## Al2NiO4 (No. 141)
ML-r2SCAN results
remark: without LO-TO splitting
top optical phonon: 787 cm⁻¹

## B4Br2CCl4O (No. 8)
ML-r2SCAN results
remark: without LO-TO splitting
top optical phonon: 1566 cm⁻¹